Surrogate-model predictions

We ran surrogate HSE06 on the Al_Hf-Te_O complex in monoclinic HfO2 (remark: shallow levels aren't counted) and found that its transition level above valence band (+3/+1) is 1.86 eV.